Rough figures, taken from calculations and perturbed at random.

If approximate r²SCAN is used for a substitutional In impurity (Ge or Si site) at the Ge-on-Si(111) interface (1.95·10¹⁴ at./cm²), the resulting site energy w.r.t. the main interface site (substitutional, 1st Si atomic layer) is 0.3 eV.
Result for GaP on Si(001) with Al incorporated on Si sites at the interface (1.69·10¹⁴ at./cm²), approximate r²SCAN level, site energy w.r.t. the main interface site (substitutional, 1st Si atomic layer): -0.01 eV.
Within approximate HSE06, the ΔE (interstitial in In₀.₅Ga₀.₅As interior minus main interface site) for the In₀.₅Ga₀.₅As/InP(001) heterojunction with an interfacial Cl interstitial (1.43·10¹⁴ at./cm²) (remark: a nearly equal site gives another shift) comes to about -0.14 eV.
The energy for Ga-site substitution in the In₀.₅Ga₀.₅As interior with respect to the main interfacial site for B in place of Ga or In at the interface of In0.5Ga0.5As on InP(001) (1.43×10¹⁴ per cm²), according to approximate r²SCAN, is 0.14 eV.
The approximate r²SCAN energy for As-site substitution in the Al₀.₅Ga₀.₅As interior with respect to the main interfacial site for P replacing As at the interface between Al₀.₅Ga₀.₅As and the GaAs(001) substrate (1.56·10¹⁴ at./cm²) is 0.00 eV.
